These calculated values have been blurred a little, so none is exact

With approximate HSE06 hybrid DFT, we obtain for W on Hf's site next to a vacancy of O in monoclinic HfO2 (P21/c) a double donor level (2+/+) above E<sub>v</sub> of 3.6 eV.